Machine-learning estimates for possibly hypothetical materials (not calculations)

* cubic Sc₃Mo₂Al₁₈ (Fd3̄m), Al–Sc antisite pair, charge: 0: ML-r2SCAN close anti-site pair energy 1.38 eV